{"compound": "amorphous Si22Ta8.2Sc5.3O48.3N16.1", "method": "ML-HSE06 hybrid DFT", "remark": "a learned potential made the glass", "predicted gap with tail states [eV]": 3.85}
{"compound": "amorphous Al-doped SiO2 (3 cation % Al)", "method": "ML-r2SCAN meta-GGA", "remark": "a learned potential made the glass", "predicted gap with tail states [eV]": 5.24}
{"compound": "amorphous Ba-doped SiO2 (8 cation % Ba)", "method": "ML-r2SCAN meta-GGA", "remark": "a learned potential made the glass", "predicted gap with tail states [eV]": 4.52}
{"compound": "amorphous Al51Sb33La16 oxide", "method": "ML-r2SCAN meta-GGA", "remark": "a learned potential made the glass", "predicted gap with tail states [eV]": 3.31}